Surrogate-model predictions

Task: estimate the estimated HSE06 result for the Sc_C-Si_C pair in 4H-SiC.
Answer: fixed-charge binding energy (q = 0) 0.4 eV